Estimates for ideal, clean interfaces

Ir(111) on BaF2(111) (fluorite structure)
functional: surrogate r²SCAN+rVV10
remark: this method failed a lab check: a work of adhesion's change between two substrates
work of separation W_sep: 0.6 J/m²

tetragonal FePt (100)/orthorhombic Ca₃GeO (121) interface
functional: surrogate r²SCAN+rVV10
remark: this method failed a lab check: work of separation
work of separation W_sep: 1.9 J/m²

Im-3m Li(100) on I4/mmm Ba4As2O(001)
functional: surrogate r²SCAN+rVV10
remark: this method failed a lab check: work of separation
work of separation W_sep: 0.7 J/m²

cubic ScAl₃ (110)/rhombohedral RbYS₂ (101̄4) interface
functional: surrogate r²SCAN+rVV10
remark: this method failed a lab check: work of separation
work of separation W_sep: 0.8 J/m²

cubic AuZn (110)/tetragonal CoPt (100) interface
functional: surrogate r²SCAN+rVV10
work of separation W_sep: 3.2 J/m²

Pnma CoB(001) on I41/a CaWO4(101)
functional: surrogate r²SCAN+rVV10
remark: this method failed a lab check: work of separation
work of separation W_sep: 1 J/m²

cubic FeRh (110)/tetragonal Ti₃Ge (110) interface
functional: surrogate r²SCAN+rVV10
work of separation W_sep: 3.6 J/m²

monoclinic Ni₃Sn₄ (001)/B2 HoRh (110) interface
functional: surrogate r²SCAN+rVV10
work of separation W_sep: 2.5 J/m²

Hf (0001)/Ti-terminated Ti₃AlC₂ (0001) interface
functional: surrogate r²SCAN+rVV10
remark: this method has passed no lab check, and failed one on pairs that react
work of separation W_sep: 4.1 J/m²

hexagonal Pr (0001)/tetragonal SnO₂ (110) interface
functional: surrogate r²SCAN+rVV10
remark: this method failed a lab check: work of separation
work of separation W_sep: 3.3 J/m²

Pm-3n V3Si(100) on P-3m1 La2O3(0001)
functional: surrogate r²SCAN+rVV10
remark: this method failed a lab check: work of separation
work of separation W_sep: 1.9 J/m²

cubic CaS (100)/cubic C (111) interface
functional: surrogate r²SCAN+rVV10
work of separation W_sep: 0.9 J/m²

Fm-3m DyH2(111) on Fddd TiSi2(001)
functional: surrogate r²SCAN+rVV10
work of separation W_sep: 2.1 J/m²

Sb(0001) on VSi-ended V3Si(001) (A15 structure)
functional: surrogate r²SCAN+rVV10
remark: this method has passed no lab check, and failed one on pairs that react
work of separation W_sep: 2.2 J/m²

rock-salt TmN (100)/cubic Rb₂O (100) interface
functional: surrogate r²SCAN+rVV10
work of separation W_sep: 0.3 J/m²

Ga (010)/Ta₂O₅ (100) interface
functional: surrogate r²SCAN+rVV10
remark: this method failed a lab check: a work of adhesion's change between two substrates
work of separation W_sep: 0.7 J/m²

cubic CaO (100)/tetragonal K₂PdCl₄ (001) interface
functional: surrogate r²SCAN+rVV10
work of separation W_sep: 0.4 J/m²

rhombohedral RbHoSe₂ (101̄4)/rhombohedral RbErS₂ (101̄4) interface
functional: surrogate r²SCAN+rVV10
work of separation W_sep: 0.9 J/m²

hexagonal Ru (101̄0)/hexagonal Sr (0001) interface
functional: surrogate r²SCAN+rVV10
work of separation W_sep: 2.7 J/m²

Ce (111)/TiAl-terminated Ti₃AlC (001) interface
functional: surrogate r²SCAN+rVV10
remark: this method has passed no lab check, and failed one on pairs that react
work of separation W_sep: 2.6 J/m²

tetragonal Si₃Ge (110) [diamond structure (100)]/cubic YN (100) interface
functional: surrogate r²SCAN+rVV10
work of separation W_sep: 1.9 J/m²

Cr (110)/TaSi₂ (0001) interface
functional: surrogate r²SCAN+rVV10
remark: this method has passed no lab check, and failed one on pairs that react
work of separation W_sep: 4.6 J/m²

trigonal MgBr₂ (0001)/rhombohedral YI₃ (0001) interface
functional: surrogate r²SCAN+rVV10
work of separation W_sep: 0.2 J/m²

trigonal Ag₂F (101̄0)/cubic Fe₃O₄ (100) interface
functional: surrogate r²SCAN+rVV10
work of separation W_sep: 1.8 J/m²

P41212 MgAs4(100) on Fm-3m MgSe(100)
functional: surrogate r²SCAN+rVV10
work of separation W_sep: 0.3 J/m²

orthorhombic HfSi (110)/tetragonal NbAs (103) interface
functional: surrogate r²SCAN+rVV10
work of separation W_sep: 2.3 J/m²

P63/mmc TaS2(0001) on Fm-3m Ni(110)
functional: surrogate r²SCAN+rVV10
work of separation W_sep: 2.2 J/m²

face-centered cubic Ag (100)/orthorhombic RuB₂ (110) interface
functional: surrogate r²SCAN+rVV10
work of separation W_sep: 2.5 J/m²

hexagonal Cr₂AlC (101̄0)/trigonal CaCd₂P₂ (0001) interface
functional: surrogate r²SCAN+rVV10
remark: this method failed a lab check: work of separation
work of separation W_sep: 1 J/m²

CsCl-type YbIn (110)/cubic YIr₂ (111) interface
functional: surrogate r²SCAN+rVV10
work of separation W_sep: 2.9 J/m²

Fm-3m La(100) on Pnma Ir3Si4(100)
functional: surrogate r²SCAN+rVV10
work of separation W_sep: 3.2 J/m²

CsCl-type TbZn (110)/trigonal SiO₂ (101̄1) interface
functional: surrogate r²SCAN+rVV10
remark: this method failed a lab check: work of separation
work of separation W_sep: 2.8 J/m²